## Hf5Sn3/ZnSe(001) stack
ML-r2SCAN results
interfacial energy σ: 0.01 J/m^2

## Ti2Ga3/Ga2AsP(001) stack
ML-r2SCAN with HSE06 band edges results
remark: this method failed a lab check
n-type Schottky barrier: 0.96 eV

## LaCoS (F-43m, No. 216), interstitial La (La_i) diffusion, ion charge: 1, path: the easiest
ML-HSE06 on a learned potential's paths results
migration energy barrier: 0.96 eV

## HfSi(001)/PdS(100) contact
ML-r2SCAN+rVV10 with HSE06 band edges results
remark: this method failed a lab check
n-type Schottky barrier: -0.13 eV

## Hf12Cu3N17 (C2/c, No. 15)
ML-r2SCAN results
electron effective mass m*: 0.76 mₑ

## IrPdTeO6 (P42nm, No. 102)
ML-r2SCAN+U results
estimated band gap Eg: 0.00 eV

## MnPd6Cu (P4/mmm, No. 123)
ML-r2SCAN, quasi-harmonic to first order results
r²SCAN orientation-averaged coefficient of linear thermal expansion at 300 K: 13.0 ppm/K

## Sc2Al3C4 (P63/mmc, No. 194), (10-14) facet
an ML model of the study of adsorption in HSE06+D4 (starting from r2SCAN's structures) results
H2O adsorption energy (HSE06+D4): -1.31 eV

## Li4Sc3Zr7Ir8Cu3Ge6Sb4 (Pm)
ML-r2SCAN results
optical dielectric constant calculated with r2SCAN: 17.3

## LaMnInTe3 (P21/m)
ML-HSE06 results
estimated band gap Eg: 1.42 eV

## monolayer PdSe2 on Mo(110)
ML-r2SCAN+rVV10 with HSE06 band edges results
remark: this method failed a lab check
n-type Schottky barrier: 1.12 eV

## CsNb3O8 (P21/c, No. 14), neutral Cs monovacancy (VCs), under cesium-rich conditions
ML-r2SCAN results
defect formation energy: 5.87 eV